According to ML-r2SCAN+rVV10 with HSE06 band edges, P2₁3 CoSi (110)/Pnma Bi₂S₃ (100) (remark: this method failed a lab check) has an electron barrier of -0.06 eV. According to ML-r2SCAN+rVV10 with HSE06 band edges, P2₁3 RhSi (100)/F4̄3m AlSb (100), coincidence cell 4 (remark: this method failed a lab check) has an electron barrier of 1.14 eV. According to ML-r2SCAN+rVV10 with HSE06 band edges, P2₁/m ZrTe₃ (101̄)/Cmc2₁ Ca₃Ti₂O₇ (100) (remark: this method failed a lab check) has an electron barrier of 1.90 eV. According to ML-r2SCAN+rVV10 with HSE06 band edges, Fm3̄m TbAs (100)/P4₂/mnm TiO₂ (110) (remark: this method failed a lab check; 4f levels left out) has an electron barrier of 0.42 eV. According to ML-r2SCAN+rVV10 with HSE06 band edges, P3₁21 IrGe₄ (101̄0)/Pna2₁ ZnCl₂ (010) (remark: this method failed a lab check) has an electron barrier of 2.04 eV. According to ML-r2SCAN+rVV10 with HSE06 band edges, Fm3̄m Ag (110)/P4̄2₁m AgYTe₂ (101) (remark: this method failed a lab check) has an electron barrier of 0.60 eV. According to ML-r2SCAN+rVV10 with HSE06 band edges, P6/mmm ThNi₂ (101̄1)/R3c BiFeO₃ (112̄0) (remark: this method failed a lab check) has an electron barrier of 0.90 eV. At the ML-r2SCAN+rVV10 with HSE06 band edges level, Pm3̄m AuZn (110)/P4̄m2 Si₃Ge (112) [diamond structure (110)] (remark: this method failed a lab check) shows an electron barrier of 0.46 eV. According to ML-r2SCAN+rVV10 with HSE06 band edges, R3̄m PtTe (0001)/C2/c Y₂SiO₅ (101̄) (remark: this method failed a lab check) has an electron barrier of 3.46 eV. According to ML-r2SCAN+rVV10 with HSE06 band edges, P6₃/mmc Zr (0001)/Pm3̄m LaAlO₃ (110) (remark: this method failed a lab check) has an electron barrier of 0.44 eV. According to ML-r2SCAN+rVV10 with HSE06 band edges, Fm3̄m Ag (110)/R3̄m Sb₂Te₃ (0001) (remark: this method failed a lab check) has an electron barrier of -0.31 eV. At the ML-r2SCAN+rVV10 with HSE06 band edges level, P6₃/mmc Ti (101̄0)/Fm3̄m Na₂S (111) (remark: this method failed a lab check) shows an electron barrier of 0.13 eV. At the ML-r2SCAN+rVV10 with HSE06 band edges level, Pm3̄m FeCo (110)/Fm3̄m MgSe (100) (remark: this method failed a lab check) shows an electron barrier of 0.17 eV. At the ML-r2SCAN+rVV10 with HSE06 band edges level, P3̄m1 PtSe₂ (0001)/P2₁/m ZrS₃ (001) (remark: this method failed a lab check) shows an electron barrier of 0.40 eV. At the ML-r2SCAN+rVV10 with HSE06 band edges level, P4/mmm TiAl(001) on C2/m In2Si2O7(110) (remark: this method failed a lab check) shows an electron barrier of 0.19 eV. According to ML-r2SCAN+rVV10 with HSE06 band edges, P4/mbm YB₄ (100)/C2/c BiVO₄ (010) (remark: this method failed a lab check) has an electron barrier of 0.29 eV. At the ML-r2SCAN+rVV10 with HSE06 band edges level, P63/mmc Ti3SiC2(0001) on Cmc21 SrBi2Ta2O9(100) (remark: this method failed a lab check) shows an electron barrier of 0.91 eV. According to ML-r2SCAN+rVV10 with HSE06 band edges, Fm-3m Pt(111) on Pna21 ZnSiN2(100) (remark: this method failed a lab check) has an electron barrier of 2.82 eV. At the ML-r2SCAN+rVV10 with HSE06 band edges level, Im3̄m K (100)/F4̄3m BP (110) (remark: this method failed a lab check) shows an electron barrier of 0.93 eV. According to ML-r2SCAN+rVV10 with HSE06 band edges, P6₃/mmc Ti₂AlC (0001)/I4̄2d AgGaSe₂ (103) (remark: this method failed a lab check) has an electron barrier of 0.23 eV. According to ML-r2SCAN+rVV10 with HSE06 band edges, Pm-3m ZrRh3(111) on Pna21 ZnSiN2(120) (remark: this method failed a lab check) has an electron barrier of 2.52 eV. According to ML-r2SCAN+rVV10 with HSE06 band edges, P6₃/mmc Ho (101̄0)/P6₃/mmc InSe (0001) (remark: this method failed a lab check; 4f levels left out) has an electron barrier of 0.76 eV. According to ML-r2SCAN+rVV10 with HSE06 band edges, P6/mmm YB2(10-10) on Pmn21 Cu2CdSiS4(010) (remark: this method failed a lab check) has an electron barrier of 1.06 eV. At the ML-r2SCAN+rVV10 with HSE06 band edges level, Pnma PtSi (011)/Fm3̄m BaTe (100) (remark: this method failed a lab check) shows an electron barrier of 0.71 eV.